Predictions of a model fitted to DFT for real and hypothetical materials:

## Al9CdTe16 (R-3), (11-23) surface
ML-r2SCAN+rVV10 results
surface formation energy: 0.32 J m-2

## monoclinic As1 Gd2 K3 O9 U1 (C2/c), (221) surface plane
ML-r2SCAN+U+rVV10 results
surface formation energy: 0.78 J m-2

## NaAlF4 (Cmcm), (061) surface
ML-r2SCAN+U results
surface formation energy: 0.60 J m-2

## Mg5Si2N6 (C2/c), (11-1) surface
ML-r2SCAN meta-GGA results
surface formation energy: 1.51 J m-2

## monoclinic As4 Fe3 Pt1 (Pm), (001) surface plane
ML-r2SCAN meta-GGA results
surface formation energy: 0.95 J m-2

## orthorhombic Ga5 Ir3 Li1 Rh3 (Cmmm), (001) surface plane
ML-r2SCAN meta-GGA results
surface formation energy: 1.65 J m-2

## ReMoCo (Cmcm), (001) surface
ML-r2SCAN meta-GGA results
surface formation energy: 2.86 J m-2

## La4Rh3H12 (Im-3m), (321) surface
ML-r2SCAN meta-GGA results
surface formation energy: 0.91 J m-2

## tetragonal Ag5 Au12 Pd8 Ti3 Y2 (P4̄m2), (001) surface plane
ML-r2SCAN meta-GGA results
surface formation energy: 1.04 J m-2

## trigonal In3 Sc1 Se6 (P3̄m1), (101̄2) surface plane
ML-r2SCAN+rVV10 results
surface formation energy: 0.46 J m-2

## monoclinic Al1 C2 K1 O5 Zr3 (P2₁/m), (103̄) surface plane
ML-r2SCAN meta-GGA results
surface formation energy: 0.89 J m-2

## cubic Ag1 Al2 Cu7 Zn1 (Fm3̄m), (110) surface plane
ML-r2SCAN meta-GGA results
surface formation energy: 1.44 J m-2

## orthorhombic Al1 Ge12 Ta2 Zn1 (Pmm2), (001) surface plane
ML-r2SCAN meta-GGA results
surface formation energy: 0.87 J m-2

## orthorhombic Co2 Fe1 Ge3 (Cmmm), (010) surface plane
ML-r2SCAN meta-GGA results
surface formation energy: 1.20 J m-2

## cubic Al3 Mg2 Si10 Ti3 (P4̄3m), (310) surface plane
ML-r2SCAN meta-GGA results
surface formation energy: 1.29 J m-2

## tetragonal As4 Ba1 Ir2 (I4/mmm), (001) surface plane
ML-r2SCAN meta-GGA results
surface formation energy: 0.50 J m-2

## orthorhombic Ge1 Li2 Ni1 O4 (Pna2₁), (210) surface plane
ML-r2SCAN+U results
surface formation energy: 1.05 J m-2

## tetragonal Fe1 Sb2 (I4/mcm), (211) surface plane
ML-r2SCAN meta-GGA results
surface formation energy: 0.41 J m-2

## orthorhombic As1 Ge1 Ir2 (Pmn2₁), (120) surface plane
ML-r2SCAN+rVV10 results
surface formation energy: 1.85 J m-2

## Zr₂BS MAX phase, (0001) surface plane
ML-r2SCAN meta-GGA results
surface formation energy: 1.63 J m-2

## rhombohedral O1 Sn1 Zn1 (R3̄m), (0001) surface plane
ML-r2SCAN+rVV10 results
surface formation energy: 0.29 J m-2

## tetragonal B1 Fe1 (I4₁md), (103) surface plane
ML-r2SCAN meta-GGA results
surface formation energy: 2.31 J m-2

## orthorhombic Ga1 Mg6 Pd3 (Cmc2₁), (310) surface plane
ML-r2SCAN meta-GGA results
surface formation energy: 1.02 J m-2

## tetragonal Ba1 Se2 (I4/mmm), (112) surface plane
ML-r2SCAN+rVV10 results
surface formation energy: 0.46 J m-2

## AgCu2In (Fm-3m), (110) surface
ML-r2SCAN meta-GGA results
surface formation energy: 1.00 J m-2

## monoclinic Fe1 P4 Ru4 Ta2 (P2₁/c), (101̄) surface plane
ML-r2SCAN+rVV10 results
surface formation energy: 2.24 J m-2

## Pt4W3Fe (Pmmm), (112) surface
ML-r2SCAN meta-GGA results
surface formation energy: 2.38 J m-2

## triclinic Co2 O24 P6 V3 W1 (P1), (001) surface plane
ML-r2SCAN+U results
surface formation energy: 0.80 J m-2

## triclinic C13 Fe2 (P1̄), (023) surface plane
ML-r2SCAN meta-GGA results
surface formation energy: 1.36 J m-2

## orthorhombic Cs1 Rb1 S4 Sm2 (Pmma), (012) surface plane
ML-r2SCAN+rVV10 results
surface formation energy: 0.58 J m-2

## tetragonal Bi4 In3 Sb2 Yb2 (I4/m), (100) surface plane
ML-r2SCAN+rVV10 results
surface formation energy: 0.57 J m-2

## tetragonal B1 Be2 Cu1 S4 (I4̄), (112) surface plane
ML-r2SCAN+rVV10 results
surface formation energy: 0.94 J m-2